Surrogate-model predictions

| Compound | Functional | Remark | Work of separation [J m⁻²] |
|---|---|---|---|
| NdSF (001) [P4/nmm] on top of Sb2Se3 (100) [Pnma] | ML-predicted r²SCAN+rVV10 | - | 0.33 |
| Cu3Au (100) [Pm-3m] on top of SrTiO3 (100) [Pm-3m] | ML-predicted r²SCAN+rVV10 | this method failed a lab check: work of separation | 1.98 |
| P63/mmc Cr2AlC(10-10) on P4/mmm CuAu(001) | ML-predicted r²SCAN+rVV10 | - | 2.5 |
| TiB2 (0001) [P6/mmm] on top of Cu2O (111) [Pn-3m] | ML-predicted r²SCAN+rVV10 | this method failed a lab check: work of separation | 4.01 |
| Cu (110) [Fm-3m] on top of SrZn2P2 (0001) [P-3m1] | ML-predicted r²SCAN+rVV10 | this method failed a lab check: work of separation | 2.2 |
| Fm-3m Co2MnSi(110) on P4/mmm TiAl(110) | ML-predicted r²SCAN+rVV10 | - | 3.83 |
| Li (110) [Im-3m] on top of TiB2 (10-11) [P6/mmm] | ML-predicted r²SCAN+rVV10 | - | 2.26 |
| YbHg (110) [Pm-3m] on top of ScAlO3 (100) [Pnma] | ML-predicted r²SCAN+rVV10 | this method failed a lab check: work of separation | 1.65 |